- Rb3YI3Cl3 (P4_32_12): ML-r²SCAN+rVV10 electron band mass 3.6 m_e
- HgP4 (P3112): ML-DFT (r2SCAN) electron band mass 0.52 m_e
- AgCuCdGeTe4 (I-4), copper monovacancy: ML-r²SCAN+rVV10 with HSE06 band edges (remark: further charges may be stable) (−/0) acceptor level above the valence band 0.04 eV
- SrCa2Sc6Se12O36 (P2_1): ML-hybrid DFT (HSE06) estimated band gap 5.47 eV
- Ba7AsS2 (Cmcm): ML-HSE06+D3 heat of formation -1.22 eV atom⁻¹
- intermetallic Ti5In4Ni (P4/mmm): ML-DFT (r2SCAN) bulk modulus K 106 GPa
- amorphous Se51La27Mg22 oxide: an ML model of a learned potential volumetric mass density 4.37 g/cm3
- intermetallic Cr6CuGa5 (P6_3/mmc): ML-DFT (r2SCAN) bulk modulus K 98 GPa
- bilayer FeNiTe: ML-r²SCAN+rVV10 (remark: this method failed a lab check) interlayer separation energy 0.415 J/m²
- C49-TiSi2/AlGaSb2(001) interface: ML-DFT (r2SCAN) interfacial energy per unit area (γ_int) 1.07 J/m²
- β-AlGa0.5In0.5O3/β-AlGa0.75In0.25O3 interface, (−201) orientation, at the in-plane lattice constant of β-AlGaO3: an ML model of a dielectric-dependent hybrid + spin-orbit coupling (remark: this method failed a lab check) band offset VBM(β-AlIn0.5Ga0.5O3) − VBM(β-AlIn0.25Ga0.75O3) 0.32 eV
- intermetallic Na4Pd7Ga6 (Im-3m), (100) surface plane: ML-DFT (r2SCAN) surface formation energy 0.88 J/m²